monoclinic CaCl6Rb2Sr (space group P2_1/c); ML-r2SCAN+rVV10 shifted to the HSE06 gap; direct contribution to the absorption coefficient at 589 nm: 0.0 per μm
Sr5Mg5H14N6O8 (space group P-1); ML-r2SCAN+rVV10 shifted to the HSE06 gap; direct contribution to the absorption coefficient at 589 nm: 0.0 per μm